Approximate values from a learned model for possibly hypothetical materials (not simulated directly)

Formula, Functional, Work of separation without relaxation [J m-2]
Re (10-10) contact to 1L-GaS, ML-r2SCAN+rVV10, 1.67
monolayer TiS3 on HfSiS, ML-r2SCAN+rVV10, 0.33
AuIn₂ (111) contact to 1L-Bi₂Te₃, ML-r2SCAN+rVV10, 0.49
monolayer WSSe (S side down) on Ag(110), ML-r2SCAN+rVV10, 0.73
NbC (100) contact to 1L-PtS₂, ML-r2SCAN+rVV10, 1.12
RuAl (110) contact to 1L-ZrS₃, ML-r2SCAN+rVV10, 3.35
ZrSiTe contact to 1L-MoTe₂, ML-r2SCAN+rVV10, 0.29
monolayer SnSe on Pt3Sn(111), ML-r2SCAN+rVV10, 1.59
Sn (101) contact to 1L-Sb₂Te₃, ML-r2SCAN+rVV10, 0.44
NbN (100) contact to 1L-WSi₂N₄, ML-r2SCAN+rVV10, 0.57
monolayer WS2 on VS2, ML-r2SCAN+rVV10, 0.32
Ti (11-20) contact to 1L-arsenene, ML-r2SCAN+rVV10, 6.25